Compound & Symmetry & System & Method & Remark & Result \\
\hline
Ge5Si19S76 glass & - & - & an ML model of a learned potential & - & density (d) 1.79 g/cc \\
BaZr on amorphous SiO2 & - & - & ML-r2SCAN & a learned potential made the glass & W_sep (unrelaxed) 2.57 J/m^2 \\
HfO2 & Pbca & Lu on Hf's site & ML-r2SCAN with HSE06 band edges & further charges may be stable & charge-state transition level (0/1−) referenced to the VBM 0.77 eV \\
K0.5Na0.5SbO3/BaZrO3 on KTaO3(001) & - & - & an ML model of a dielectric-dependent hybrid + spin-orbit coupling & this method failed a lab check & conduction band lineup (BaZrO3 measured from K0.5Na0.5SbO3) 3.56 eV \\